Machine-learning estimates, not calculations

[ML-predicted r2SCAN+rVV10] Pnma Cr3C(001) on Pm-3m HoRh(111): work of separation = 4.04 J/m²
[ML-predicted r2SCAN+rVV10] Bi(0001) on PdSi(111) (remark: this method has passed no lab check, and failed one on pairs that react): work of separation = 1 J/m²
[ML-predicted r2SCAN+rVV10] Nb2C(100)/Ru(0001): work of separation = 3.93 J/m²
[ML-predicted r2SCAN+rVV10] TaBO4(110)/Sr2Sn(001): work of separation = 1.03 J/m²
[ML-predicted r2SCAN+rVV10] PtSb(10-10)/In(101): work of separation = 1.29 J/m²
[ML-predicted r2SCAN+rVV10] TaIr3(110)/PdGa(110): work of separation = 4.52 J/m²
[ML-predicted r2SCAN+rVV10] Ti3InN(100)/AgGaS2(101) (remark: this method failed a lab check: work of separation): work of separation = 2.39 J/m²
[ML-predicted r2SCAN+rVV10] Sn(100)/Mg2PN3(100) (remark: this method failed a lab check: work of separation): work of separation = 0.75 J/m²